Rough figures, taken from calculations and perturbed at random.

Method: approximate r2SCAN+rVV10 with HSE06 band edges; property: ΔEv (BaTiO3 relative to ZnGa2O4); structure: the Amm2 BaTiO3(100)/Fd-3m ZnGa2O4(100) interface; value: 1.54 eV.
Going by approximate HSE06 hybrid DFT, the pairing energy for Fermi energy at the valence band edge (isolated defects minus complex) for the vacancy–Cl complex (VTe–ClTe) in ZnTe (zinc telluride) (remark: v_Te can rearrange into a lower defect) should be about -1.17 eV.
We consider the P4_2/mnm GeO2(110)/Fd-3m C(110) interface, for which the approximate r2SCAN+rVV10 with HSE06 band edges ΔEc (GeO2 relative to C) is -2.8 eV.
We report the approximate r2SCAN meta-GGA energy of segregation to the interface from within AlN for beryllium substituted for aluminum or gallium at the interface between AlN and the GaN(0001) substrate (sheet concentration of 2.85×10¹⁴ atoms/cm²) as -0.36 eV.
In this work, the energy change on moving the impurity from bulk germanium to the interface for Sn in place of Ge at the interface of GaAs on Ge(110) (1.46×10¹⁴ per cm²) at the approximate r2SCAN meta-GGA level is about -0.11 eV.
The approximate r2SCAN meta-GGA value of the pairing energy for B_Si′ + F_i′ -> (B_Si-F_i)′′ (isolated defects minus complex) for the F–B complex (F_i–B_Si) in α-quartz silicon dioxide (P3_221, No. 154) (remark: B_Si–F_i(-2) is lower with its parts further apart; B_Si–F_i can rearrange into a lower defect; F_i can rearrange into a lower defect) is -2.1 eV.
